A fitted model's guesses for real and hypothetical materials (not simulated directly)

When monoclinic La4SiPTe2 (space group P2/m) is calculated with ML-r2SCAN+rVV10 (remark: probably metallic, and in good metals electrons carry most of the heat), the κ_ph,min is 0.531 W/m·K.